Estimates from a network trained on simulations for materials that may not exist.

* SrGe–GaN(0001̄) interface: ML-r2SCAN with HSE06 band edges (remark: this method failed a lab check) electron Schottky barrier 1.52 eV
* ScAl₃N₄(010) [wurtzite (11-20)] with a Gd₃BiO₃(001) overlayer: ML-r2SCAN+rVV10 (remark: this method failed a lab check) W_sep 1.40 J m⁻²
* C₂₄H₃₀Ta₈O₆Se₂ (P1̄, no. 2): ML-r2SCAN+rVV10 hole effective mass 8.5 m₀
* Ta₃Cr₃In₅Si₂C₃(211) slab (I4̄, no. 82): ML-DFT (r2SCAN) workfunction 4.22 eV
* Cu₂FeInS₄ (I4̄2m, no. 121): ML-r2SCAN+rVV10 (remark: without LO-TO splitting) highest-frequency Γ mode without LO–TO splitting 353 1/cm
* TlAlF₄(001) with an YPt₂(100) overlayer: ML-r2SCAN+rVV10 (remark: this method failed a lab check) W_sep 1.14 J m⁻²
* Ag(001)/BaWO₄(101): ML-r2SCAN+rVV10 (remark: this method failed a lab check) W_sep 0.44 J m⁻²
* MgCd3O4 (P-43m), Cu on Mg's site: ML-r2SCAN with HSE06 band edges (remark: further charges may be stable) (-1/0) thermodynamic transition level above the valence band edge 2.24 eV
* Ta₄GaSi(001) slab (P4/nbm, no. 125): ML-DFT (r2SCAN) surface energy γ 2.67 J m⁻²
* Cr2CdSO4F7 (P4/nmm): ML-r2SCAN+U shear modulus μ 29.7 GPa
* a-SiO₂/a-HfO₂ interface with V–Na oxide interlayer (cation ratio 75:25): ML-DFT (r2SCAN) (remark: a learned potential made the glass; this method failed a lab check; the HfO2 is largely crystalline) Vth shift -0.726 V
* Ti3WRe5 (Cmcm): ML-DFT (r2SCAN) shear modulus μ 131 GPa
* LaYO₃(100) with a ZrSe₃(001) overlayer: ML-r2SCAN+rVV10 (remark: this method failed a lab check) W_sep 0.40 J m⁻²
* BaSrTiO₄ (I4mm, no. 107): ML-hybrid DFT (HSE06) predicted electronic band gap 3.46 eV
* Ra₃CaO₄(201) slab (Cmmm, no. 65), from the bulk band edges: ML-hybrid DFT (HSE06) IP 3.59 eV
* Ca₂SnO₄(101) with a LiBr(100) overlayer: ML-r2SCAN+rVV10 with HSE06 band edges barrier height for holes going from LiBr to Ca₂SnO₄ 0.29 eV
* MoN(112̄0) with a TaC(100) overlayer: ML-r2SCAN+rVV10 (remark: this method failed a lab check) W_sep 3.38 J m⁻²
* La₂Hf₂O₇(110) with an Ag₂BaGeS₄(110) overlayer: ML-r2SCAN+rVV10 (remark: this method failed a lab check) W_sep 0.71 J m⁻²
* Ta₅B₆–AlGaAs₂(001) interface: ML-DFT (r2SCAN) interface energy E_int 1.80 J m⁻²
* Ba3Ca6La3Y2In15Cu (R-3m): ML-DFT (r2SCAN) bulk modulus K 40.7 GPa
* Pt₄Si (I4/mcm, no. 140): ML-DFT (r2SCAN) formation energy per atom -0.44 eV atom⁻¹
* Na₄Ca₃P₃ClO₁₆ (Cmcm, no. 63): ML-r2SCANh low-frequency dielectric constant 7.9
* SrFe₄Si₃O₁₃ (P6₃, no. 173): ML-DFT (r2SCAN) hole effective mass 6.1 m₀
* Ag–GaN(0001) interface: ML-r2SCAN with HSE06 band edges (remark: this method failed a lab check) electron Schottky barrier 0.81 eV
* Hf₇At₆Cl₈ (R3, no. 146), temperature: 300: ML-r2SCAN+rVV10 isotope-pure κph at room temperature, averaged over directions (BTE, r2SCAN) 4.0 W m⁻¹ K⁻¹
* Li₂CdSiTe₄(010) slab (Pmn2₁, no. 31): ML-r2SCAN+rVV10 surface energy γ 0.26 J m⁻²
* Ta3Nb2Fe3B2O20 (Pmc21): ML-r2SCAN, quasi-harmonic to first order r²SCAN orientation-averaged coefficient of linear thermal expansion at room temperature 3.8 ppm/K
* B3AsSb2 (Cc), (33-1) surface: ML-r2SCAN+rVV10 surface energy γ 1.39 J m⁻²
* ScZn–α-Ga₂O₃(0001) interface: ML-r2SCAN with HSE06 band edges (remark: this method failed a lab check) electron Schottky barrier -0.10 eV
* HfTa23C12 (P3m1), (01-11) surface: ML-DFT (r2SCAN) surface energy γ 3.02 J m⁻²
* hexagonal MoTe₂(0001) with a BiCuS₂(001) overlayer: ML-r2SCAN+rVV10 (remark: this method failed a lab check) W_sep 0.32 J m⁻²
* CrAu₁₄Zn (Amm2, no. 38), interchange of one Au atom and one Zn atom, charge: 0: ML-DFT (r2SCAN) antisite pair formation energy (nearby sites) -0.09 eV